Compound; Space group; System; Functional; Remark; Result
CuS2 on GaAs(001); -; -; ML-r²SCAN; -; interfacial energy γ -0.01 J m⁻²
orthorhombic Pr4SbTe3; Cmce, No. 64; -; ML-r2SCAN+rVV10; -; heat of formation -1.67 eV/atom
glassy GeSbSe (atomic ratio Ge:Sb:Se = 12:13:75); -; -; ML-r2SCAN+D3; a learned potential made the glass; energy of formation (E_form) -0.09 eV/atom
rhombohedral Ag3AuSe2; R32, No. 155; -; ML-r2SCAN+rVV10; -; direction-averaged phonon thermal conductivity of the isotopically pure crystal at 300 K from the Boltzmann transport equation with r2SCAN 0.42 W/m·K
hexagonal CaZnGe; P6_3mc, No. 186; V(Ge)[0] center, Ge-rich; ML-r²SCAN; -; ΔE_f 2.71 eV
GeS2; I41/acd; Al on Ge's site; ML-HSE06; further charges may be stable; (0/-) CTL above the VBM 0.67 eV
Cu3V4(PO4)6; P-1; (001) surface; ML-r2SCAN+U; -; surface formation energy 0.74 J m⁻²
tetragonal BaRaCu4O4; I4_1/amd, No. 141; at 300 K; ML-r²SCAN; -; k_L (no isotope scattering) 1.62 W/m·K
rhombohedral NbTeS; R3m, No. 160; -; ML-r2SCAN+rVV10; -; heat of formation -0.88 eV/atom
tetragonal TlMg2AlTe4; I-42m, No. 121; -; ML-r2SCAN+rVV10; -; effective mass of a hole (m*_h) 0.71 m0
glassy P12.9B11.9Hf8.3O66.8; -; -; ML-r2SCAN with HSE06's shift; "a learned potential made the glass; this method failed a lab check"; predicted E_Tauc 6.52 eV
Hf4PdCu; Cmm2; (110) surface; ML-r²SCAN; -; surface formation energy 2.07 J m⁻²
CaCs2Zn2; P4/mbm; (201) surface; ML-RPBE; -; *NH adsorption energy ΔE from RPBE -0.40 eV
triclinic Cu2Cd3Ga2S2Cl6; P-1, No. 2; (10-1) face; ML-r²SCAN; -; ionization energy 5.49 eV
glassy GeTeSe (atomic ratio Ge:Te:Se = 14:56:30); -; -; ML-r2SCAN+rVV10; a learned potential made the glass; modulus of elasticity 17.3 GPa
amorphous Si12Sb12Te59S17; -; -; ML-r2SCAN with HSE06's shift; "a learned potential made the glass; this method failed a lab check"; predicted E_Tauc 0.78 eV
Bi in Ru at 600 K; -; -; ML-r²SCAN; -; free energy change per solute atom on segregation from the bulk to grain boundaries -1.05 eV
tetragonal Zr2AgSi; I4/mmm, No. 139; -; ML-r²SCAN; -; modulus of rigidity (G) 39.0 GPa
amorphous Y61Hf39 oxide; -; -; ML-r2SCAN+rVV10; a learned potential made the glass; dens. 6.87 g/cm³
CsCeAgS3; Cmcm; -; ML-r2SCAN+rVV10; -; effective mass of a hole (m*_h) 1.85 m0
amorphous Al2O3 with a Bi3Ga overlayer; -; -; ML-r²SCAN; "a learned potential made the glass; this method failed a lab check"; Φ_m,eff 4.27 eV
monoclinic La2SeS2; P2/c, No. 13; -; ML-HSE06, on the structure from r2SCAN+rVV10; -; HSE06 electronic dielectric constant 6.21
glassy TiSbTeSe (atomic ratio Ti:Sb:Te:Se = 11:63:7:19); -; -; ML-r2SCAN+rVV10; a learned potential made the glass; modulus of elasticity 31.7 GPa
glassy LaAsSbTe (atomic ratio La:As:Sb:Te = 22:31:6:41); -; -; ML-r2SCAN with HSE06's shift; "a learned potential made the glass; this method failed a lab check"; predicted E_Tauc 1.12 eV